Surrogate-model predictions

{"formula": "β-gallium(III) oxide", "case": "Cr interstitial migration, +2 charge state", "xc": "estimated r2SCAN", "migration barrier [eV]": 0.81}